crystal  space group  case  theory  remark  result
ErSiH15C21O11  P2_1/c  -  ML-r2SCAN+rVV10  -  shear modulus 10 GPa
Zn (0001)–1L-ZrNCl interface  -  -  ML-r2SCAN+rVV10  -  unrelaxed work of separation 0.3 J/m²
SnLu2S5  Imm2  at T = 300 K  ML-r2SCAN+rVV10  -  isotopically pure lattice thermal conductivity 5 W/(m K)
Fddd TiSi2(111) on P-3m1 Ag2BaS2(0001)  -  -  ML-r2SCAN+rVV10 with HSE06 band edges  this method failed a lab check  electron barrier 0.6 eV
La2Pt2Ba3As4  C2/m  point defect Va(Ba)⁰, barium chemical potential at its upper limit  ML-r²SCAN  -  defect formation energy 3.5 eV
Gd2Ba3O5F2  I4/mmm  -  ML-r²SCAN  -  mean electron mass 0.6 electron masses
SrGe2SbAs  Imma  -  ML-r2SCAN+rVV10  -  energy of formation -0.4 eV per atom
non-crystalline As0.07Te0.62S0.31  -  -  ML-r2SCAN+rVV10  a learned potential made the glass  formation energy 0.1 eV/atom
YNaRb2Br6  P6_3  -  ML-r2SCAN+rVV10  -  energy of formation -2.0 eV per atom
CuZn2V3O9  I4/mmm  -  ML-r2SCAN+U  -  mean linear thermal expansion at 300 K 8 ppm/K
Fe2SrGe2  I4/mmm  (001)-oriented surface  ML-r²SCAN  -  adsorption energy of C by r2SCAN 3.4 eV
MoGa21CrHf3  P-1  (102)-oriented surface  ML-r²SCAN  -  surface energy 1.0 J/m²